compound  symmetry  system  functional  valence band maximum below the vacuum level [eV]
BiCrO4F  P63/m  (10-12) surface, from the bulk band edges  ML-DFT-HSE06  8.75
MnB₂O₄(1 0 0) slab  Fd3̄m, cubic  from the bulk band edges  ML-DFT-HSE06  6.70
Rb₂Cd(CO₃)₂(101̄1) slab  R3̄m, rhombohedral  from the bulk band edges  ML-DFT-r2SCAN  4.89
K₂ZnSn₂Se₆(1 1 0) slab  P4/ncc, tetragonal  from the bulk band edges  ML-r2SCAN+rVV10  4.22
CsNa₆AgSe₂S₅(1 1 2) slab  Cmcm, orthorhombic  from the bulk band edges  ML-DFT-HSE06  4.37
CaMg₂Sb₂(0001) slab  P3̄m1, trigonal  from the bulk band edges  ML-r2SCAN+rVV10  3.75
Mn₂HF₃(1 0 0) slab  P4/nmm, tetragonal  from the bulk band edges  ML-r2SCAN+U  5.59
Bi₂CdGeO₆(1 1 0) slab  Pbcn, orthorhombic  from the bulk band edges  ML-DFT-HSE06  6.50